Output of a DFT surrogate for possibly hypothetical materials

formula; space group; case; functional; remark; result
AgTaO3–La0.5Y0.5ScO3 heterointerface (substrate: LaAl0.5Ga0.5O3(001)); -; -; an ML model of a dielectric-dependent hybrid + SOC; this method failed a lab check; hole barrier from the first layer into the second 0.74 eV
a-ZrO2 with a ScLu3 overlayer; -; -; ML-r2SCAN; "a learned potential made the glass; this method failed a lab check"; effective work function 3.59 eV
Mg12Al4Ag4S21O7; C2/m, monoclinic; -; ML-r2SCAN+rVV10, averaged at 300 K; -; mean hole mass 1.55 mₑ
Hf5Pd25Te8; I4/m, tetragonal; -; ML-r2SCAN; -; bulk modulus 47.2 GPa
1L-Bi2Te3 supported on 1T-TaS2; -; -; ML-r2SCAN+rVV10; -; unrelaxed work of separation 0.28 J/m²
Al2Te2Se; Cmc21; W on Al's site; an ML model of the study of a defect (r2SCAN+rVV10, against HSE06's band edges, with one trapped carrier's self-interaction removed); further charges may be stable; defect's formation energy in mid-gap, under the growth that favours it 2.64 eV
BeNi2Sn4Pd2; I4mm; -; ML-r2SCAN, quasi-harmonic to first order; -; mean linear thermal expansion at 300 K by r2SCAN 13.8 10⁻⁶/K
amorphous Pd60Ge40 oxide; -; -; ML-r2SCAN+rVV10; a learned potential made the glass; density 5.18 g/cm³
La4N2Te2Se; C2/m; -; ML-r2SCAN+rVV10; -; mean electron mass 0.80 electron masses
(100) Ti2WPt surface; Fm-3m, cubic; -; ML-r2SCAN; -; work function 3.94 eV
a-Zr71W18B6Ni5; -; -; ML-r2SCAN; "a learned potential made the glass; the modulus is about 15% above a fully relaxed glass's"; Young's modulus 81 GPa
(10-14) Cr2Sb2O11 surface; R32, rhombohedral; from the bulk band edges; ML-r2SCAN+U+rVV10; -; ionization potential 9.02 eV
trigonal La2O3(0001)/half-Heusler YPtSb(100) junction; -; -; ML-r2SCAN+rVV10; this method failed a lab check; work of separation 1.03 J/m²
(2-10) La2Tm3Ru2 surface; P-1, triclinic; -; ML-PBEsol; -; surface energy 1.00 J/m²
(301) Li2SrBr4 surface; Pnma, orthorhombic; -; ML-r2SCAN; -; surface energy 0.24 J/m²
CuAu(101)/B-terminated W2B(001) (CuAl2 type) interface; -; -; ML-r2SCAN+rVV10; this method failed a lab check; work of separation 2.93 J/m²
(11-24) WMo3N6 surface; P63/mcm, hexagonal; -; ML-r2SCAN; -; work function 4.62 eV
AlN–In0.125Al0.25Ga0.625N heterointerface (substrate: ZnO(10−10)); -; -; ML-HSE06 + SOC; this method failed a lab check; hole barrier from the first layer into the second -0.47 eV
(131) HfCoGe2 surface; Cmcm, orthorhombic; -; ML-RPBE; -; adsorption energy of C by RPBE 2.46 eV
melt-quenched amorphous 43.9WO3–15.6Ta2O5–26.6BaO–13.9TiO2 (mol%); -; -; ML-r2SCAN+rVV10; a learned potential made the glass; formation energy -2.81 eV/atom
Sc4Mn5AgAs2O21; Cc; -; ML-r2SCAN+U; -; hole mass 11.9 m_e
(102) Ca2MgHgS4 surface; I-42m, tetragonal; -; ML-r2SCAN; -; ionization potential 5.63 eV
SrLaFeGeO6; P212121; -; ML-r2SCAN+U; -; shear modulus 76 GPa
Pb-doped Ag at 800 K; -; -; ML-r2SCAN; -; free energy of segregation to grain boundaries -0.28 eV